# Approximate values from a learned model for materials that may not exist

When EuY2O4Cl (space group P4/mmm) is calculated with ML-DFT (r2SCAN), the equivalent Debye temperature for the first phonon frequency moment is 535 K.
When CoYP (space group P42/mmc) is calculated with ML-DFT (r2SCAN), the equivalent Debye temperature for the first phonon frequency moment is 399 K.
When SrLaO4B (space group Pnma) is calculated with ML-DFT (r2SCAN), the equivalent Debye temperature for the first phonon frequency moment is 783 K.
We ran ML-DFT (r2SCAN) on Al3Y6LiS14 (space group P3) and found that its equivalent Debye temperature for the first phonon frequency moment is 439 K.